Estimates for ideal, clean interfaces

the hexagonal MnSb(10-10)/cubic Mo3Ga(110) interface was studied in ML-estimated r2SCAN+rVV10, where its ideal work of separation (W_sep) equals 3.5 J m⁻².
Within ML-estimated r2SCAN+rVV10, the monoclinic Ni5Ge3(110)/orthorhombic Pd7Se4(010) interface is found to have an ideal work of separation (W_sep) of 2.8 J m⁻².
Within ML-estimated r2SCAN+rVV10, PbF2(111) covered by Fe(110) (remark: this method failed a lab check: a work of adhesion's change between two substrates) is found to have a separation work of 1.2 J m⁻².
Within ML-estimated r2SCAN+rVV10, Pmn21 WTe2(001) on P63/mmc Dy(0001) is found to have an ideal work of separation (W_sep) of 1.7 J m⁻².
Within ML-estimated r2SCAN+rVV10, V-terminated V2AlC(0001) covered by La(001) (remark: this method has passed no lab check, and failed one on pairs that react) is found to have a separation work of 2.8 J m⁻².
the tetragonal VNi3(001)/rock-salt NaI(100) interface was studied in ML-estimated r2SCAN+rVV10 (remark: this method failed a lab check: work of separation), where its ideal work of separation (W_sep) equals 0.7 J m⁻².
MoB2(01−12) covered by Zn(0001) was studied in ML-estimated r2SCAN+rVV10 (remark: this method has passed no lab check, and failed one on pairs that react), where its separation work equals 2.5 J m⁻².
the hexagonal ZrB2(11-20)/cubic ScSb(100) interface was studied in ML-estimated r2SCAN+rVV10, where its ideal work of separation (W_sep) equals 2.1 J m⁻².
Within ML-estimated r2SCAN+rVV10, the bcc Ra(110)/rhombohedral RbLaO2(0001) interface (remark: this method failed a lab check: work of separation) is found to have an ideal work of separation (W_sep) of 0.2 J m⁻².
Within ML-estimated r2SCAN+rVV10, the cubic Ta3Al2C(110)/hcp Os(0001) interface is found to have an ideal work of separation (W_sep) of 4.9 J m⁻².
Within ML-estimated r2SCAN+rVV10, the tetragonal TiAl3(101)/monoclinic ZnWO4(010) interface (remark: this method failed a lab check: work of separation) is found to have an ideal work of separation (W_sep) of 1.8 J m⁻².
the hexagonal WSe2(0001)/hexagonal GaN(0001)B interface was studied in ML-estimated r2SCAN+rVV10, where its ideal work of separation (W_sep) equals 0.5 J m⁻².